Estimated by a model fitted to DFT

When a N–Sb defect pair (N_{i}–Sb_{Si}) in α-quartz silica is calculated with ML-predicted HSE06, the E_bind for Sb_{Si}^• + N_{i}^•• -> (Sb_{Si}-N_{i})^••• (positive means attraction) is -1.97 eV. When a S–La defect pair (S_{C}–La_{C}) in 4H-silicon carbide (space group No. 186) is calculated with surrogate HSE06, the E_bind for La_{C}^× + S_{C}^•• -> (La_{C}-S_{C})^•• (positive means attraction) is 0.46 eV. When a Ni–Ga defect pair (Ni_{i}–Ga_{Ge}) in germanium is calculated with surrogate HSE06, the E_bind for Ga_{Ge}′ + Ni_{i}^× -> (Ga_{Ge}-Ni_{i})′ (positive means attraction) is 0.11 eV. When a Sr–C defect pair (Sr_{Ga}–C_{N}) in gallium nitride is calculated with ML-HSE06, the E_bind for EF = Ev + Eg/2 (positive means attraction) is -0.35 eV. We ran surrogate HSE06 on a K–Si defect pair (K_{i}–Si_{Hf}) in baddeleyite-type hafnium oxide and found that its E_bind for n-type limit, EF = Ec (positive means attraction) is 1.06 eV. When a Fe–vacancy defect pair (Fe_{i}–V_{O}) in rutile germanium dioxide is calculated with ML-estimated HSE06, the E_bind for V_{O}^× + Fe_{i}^• -> (V_{O}-Fe_{i})^• (positive means attraction) is 1.46 eV. We ran estimated HSE06 on a Sr–B defect pair (Sr_{Hf}–B_{Zr}) in ordered Hf0.5Zr0.5O2 (space group No. 7) (modeled as an ordered alloy) and found that its E_bind for B_{Zr}^× + Sr_{Hf}^× -> (B_{Zr}-Sr_{Hf})^× (positive means attraction) is 1.83 eV. We ran estimated HSE06 on Cl on P's site next to Ge on In's site in zinc-blende InP (space group F-43m) and found that its E_bind for neutral defects (positive means attraction) is 0.57 eV.